Surrogate-model predictions

| Formula | System | Method | Binding energy (positive if they attract) (between neutral defects) [eV] |
|---|---|---|---|
| monoclinic hafnium oxide | defect pair of substitutional Sn on the Hf site and substitutional Br on the O site (SnHf–BrO) | surrogate HSE06 | 1.23 |